# Surrogate-model predictions for known or invented materials (not calculations)

crystal, symmetry, case, functional, remark, result
Pa2Sc6C7, Fm-3m, -, ML-r²SCAN, -, K0 147 GPa
KTlSb2Te2Se2, "P-1, no. 2", -, ML-r²SCAN, without LO-TO splitting, maximum zone-center phonon frequency (no LO-TO splitting) 199 cm^-1
YW2SbO9, "C2/c, no. 15", -, ML-HSE, -, predicted band-gap energy 4.73 eV
Rb3Te2O7, I4/mmm, -, ML-r²SCAN, -, predicted band-gap energy 0.00 eV
Ba7Cd4As4Te5, "R-3m, no. 166", "neutral V_Te, Te-rich", ML-r²SCAN+rVV10, -, E_form 4.30 eV
LaNb3O6, "P-62m, no. 189", -, ML-r²SCANh, without LO-TO splitting, maximum zone-center phonon frequency (no LO-TO splitting) 697 cm^-1
PdGa on InAlAs2(110), -, -, ML-r²SCAN with HSE06 band edges, this method failed a lab check, Schottky barrier height for electrons 0.63 eV
Fe2IrH6, "R-3m, no. 166", -, ML-r²SCAN, -, K0 117 GPa
ZrO2, Pca21, interstitial Be, "an ML model of the study of a defect (r²SCAN, against HSE06's band edges)", further charges may be stable, defect formation enthalpy at mid-gap EF under the growth conditions most favourable to the defect -0.44 eV
RbLuTl4RhCl8, C2, -, ML-r²SCAN+rVV10, -, predicted band-gap energy 0.85 eV
Cu3NiO6, P21/c, -, ML-r²SCAN+U, -, formation energy per atom -0.67 eV per atom
calcium magnesium tungstate (Ca2MgWO6), "C2/m, no. 12", (31-1) surface, ML-r²SCAN, -, ionization potential (IP) 6.42 eV
Ca3RuN3, "P63/m, no. 176", "neutral V_N, N-rich", ML-r²SCAN, -, E_form 1.97 eV
Ca2ZnSe2S, C2, In on Zn's site, ML-HSE, further charges may be stable, charge-state transition level (1+/0) referenced to the VBM 2.46 eV
C24H38N8O8, "P-1, no. 2", -, ML-r²SCAN+rVV10, -, electron effective mass m* 10.3 m_0
Al3Tc on amorphous ZrO2 with 7 O/nm² between them, -, -, ML-r²SCAN, a learned potential made the glass, unrelaxed interfacial separation energy per unit area 3.12 J/m²
Si25.5Na6.5P3.9O64.1 glass, -, -, ML-r²SCAN+rVV10, a learned potential made the glass, Young modulus 54 GPa
Pr2RhPt3, P63/mmc, -, ML-r²SCAN, 4f levels left out, predicted band-gap energy 0.00 eV
"β-Al0.25In0.25Ga1.5O3–β-(AlxGa1−x)2O3 (x = 0.25) heterointerface, (010) orientation, at the in-plane lattice constant of β-Al1.25In0.5Ga0.25O3", -, -, an ML model of a dielectric-dependent hybrid with spin–orbit coupling, this method failed a lab check, valence band step from β-Al0.5Ga1.5O3 to β-Al0.25In0.25Ga1.5O3 -0.07 eV
KNiCrF6, "P-31c, no. 163", -, ML-r²SCAN+U and HSE06, -, ion-clamped dielectric constant 2.08
In4GeN3, "P63/mmc, no. 194", -, ML-r²SCAN, -, ħω_p 3.32 eV
1L-PbI2 in contact with PtTe, -, -, ML-r²SCAN+rVV10 with HSE06 band edges, this method failed a lab check, Schottky barrier height for electrons 0.56 eV
NiPdF4, Pmn21, -, ML-r²SCAN+U, -, formation energy per atom -1.83 eV per atom
Ni3GeO6, "R3, no. 146", -, ML-HSE, -, ion-clamped dielectric constant 6.95